# Values estimated by a neural network for real and hypothetical materials (not calculations)

1. Ni₄O₅(130) slab (#63): ML-DFT (r2SCAN) ionization potential 5.14 eV
2. RbLiN2O6 (P1), (10-1) surface: ML-r2SCAN+rVV10 ionization potential 6.56 eV
3. LiZnSCl(101̄4) slab (#160): ML-DFT (r2SCAN) ionization potential 6.19 eV
4. Tl₂MnO₅(101) slab (#62): ML-DFT (r2SCAN) ionization potential 6.17 eV
5. Mg₇Si₂Sb₂(021) slab (#35): ML-r2SCAN+rVV10 ionization potential 3.68 eV
6. Mg₂AlSbN₄(100) slab (#82): ML-DFT (r2SCAN) ionization potential 4.76 eV
7. AgZnFeTe₃(110) slab (#122): ML-r2SCAN+rVV10 ionization potential 5.38 eV
8. Rb2TlAlSb2 (Ibam), (010) surface: ML-r2SCAN+rVV10 ionization potential 1.94 eV
9. CdAlI₆(110) slab (#5): ML-r2SCAN+rVV10 ionization potential 6.32 eV
10. SiSe (silicon monoselenide) (#212), (520) facet: ML-r2SCAN+rVV10 ionization potential 5.12 eV
11. Fe2ZrO5 (Pbam), (010) surface: ML-DFT (r2SCAN) ionization potential 6.34 eV
12. Li₂Cu₂IrO₆(001) slab (#12): ML-DFT (r2SCAN) ionization potential 4.90 eV
13. Y₄Zr₃O₁₂(110) slab (#125): ML-DFT (r2SCAN) ionization potential 5.81 eV
14. Hf₂MgZr₆Cu₅O₂₄(111) slab (#2): ML-DFT (r2SCAN) ionization potential 6.35 eV
15. Ca₆Sb₂Se₃(101̄) slab (#12): ML-r2SCAN+rVV10 ionization potential 3.75 eV
16. MgAlBO₄(110) slab (#4): ML-DFT (r2SCAN) ionization potential 6.68 eV